Values estimated by a neural network for possibly hypothetical materials.

ML-r2SCAN run on trigonal Hf36RhSn18P17 (P-3m1) finished: cohesive energy = 5.71 eV/atom